At the ML-r2SCAN level, tetragonal AgNi7Ba3B2 (I4/mmm) shows a plasmonic quality −ε1/ε2 at 633 nm of 0.1.
At the ML-r2SCAN level, orthorhombic Au7Pd5Sr (Imm2) shows a resistivity times mean free path of 17 ×10⁻¹⁶ Ω m².
At the ML-r2SCAN+rVV10 level, a film of rhombohedral Y2C(0001) on tetragonal Ca2ZnN2(001) shows an interface dipole of 2.4 eV.
At the ML-r2SCAN level, orthorhombic AlGaAgZr (Pmmm) shows a sunlight absorbed by an opaque piece of 46 %.
According to ML-r2SCAN, trigonal Sn3C2 (P-3m1) has a reflectance (633 nm) of 50 %.
At the ML-r2SCAN+rVV10 level, triclinic C14H12N2O3 (P-1) shows an elastic constant (C66) of 7 GPa.
According to ML-r2SCAN and r2SCAN+rVV10, tetragonal GaAgGeTe4 (I-4) has an electronic polarisability of 40 Å³ per formula unit.
At the ML-r2SCAN level, cubic Zn6CF16 (I-43m) shows a predicted least direct gap slope with log volume of -1.5 eV.